Task: estimate the ML-r²SCAN result for Ru₂CaSiP (Pc).
Answer: interband ε2 (1.5 eV) 17.7